However they are worded, all statements below give machine-learned estimates of the named method's results, not calculations or measurements. Some random noise has been added.

Checked the ML-predicted r2SCAN minimum segregation energy (interface minus semiconductor interior, at the most favourable site) for the Ru_i defect at the buried interface of HfO₂-covered Si(001) (remark: an idealized interface; a learned potential made the glass) and got about -1.08 eV.
ML-predicted HSE06 predicts the Eb (neutral pair from neutral constituents, energy released on pairing) for beryllium at a substitutional site neighboring interstitial boron in Si-I to be about 3.6 eV.
At the ML-predicted HSE06 level, the E_bind (energy released on pairing) for neutral defects for a Br substitutional on As adjacent to a Cu interstitial in zinc-blende BAs is about 0.8 eV.
According to ML-predicted r2SCAN, the segregation energy (dopant energy at the best interface site minus that inside the semiconductor) for the Fe interstitial placed at the Mo₃Ge-on-Si(001) interface (remark: an idealized interface) equals -2.9 eV.
The ML-predicted HSE06 complex binding energy (neutral pair from neutral constituents, positive = bound) for interstitial Au next to interstitial B in diamond-cubic Ge (Fd-3m) is 1.1 eV.
The work of adhesion (energy per area to part the interface into relaxed surfaces, leaving the impurity where the energy is lower) obtained with ML-predicted r2SCAN+rVV10 for the CuAu(101)/YOF(0001) interface after the addition of 12.9 atoms/nm² of H (remark: this method failed a lab check: a work of adhesion's change between two substrates) is 0.5 J m⁻².
The ML-predicted HSE06 number for the binding energy (positive if they attract) (between neutral defects) of interstitial Cr next to interstitial N in theta-Al2O3 (C2/m) is 5.94 eV.
Entry for Ti on Si(001) with one Zn atom in place of a host Si atom at the interface (remark: an idealized interface): ML-predicted r2SCAN energy of segregation (dopant at the optimal interface site minus dopant in the semiconductor) = -2.3 eV.
In ML-predicted r2SCAN, the segregation energy (final minus initial energy as the dopant leaves the semiconductor interior for the best interface site) associated with interstitial Zn at an interface site in the PtSi/Ge(111) stack (remark: an idealized interface) is -2.2 eV.
If you need the film-substrate work of separation (including relaxation, with the impurity remaining on the surface where it is more stable) for the Mg(0001)/Ti₂N(111) interface after the addition of an amount of Al equivalent to 0.57 ML (remark: not checked against measurements), ML-predicted r2SCAN gives 1.8 J m⁻².
Here the pairing energy (> 0 is attractive) for neutral defects for the Bi-Br pair (Bi_Se–Br_Se) in 2H-tungsten diselenide is given by ML-predicted HSE06 as 1.0 eV.
The ML-predicted HSE06 data give the E_b for neutral defects (positive if bound) for Ba on Si's site next to Sc on Si's site in diamond cubic Si (Fd-3m) as 2.8 eV.
